Values estimated by a neural network for known or invented materials

ML-HSE06 hybrid DFT gives Sn3SeTe3 [P21/m] a predicted E_gap of 0.00 eV.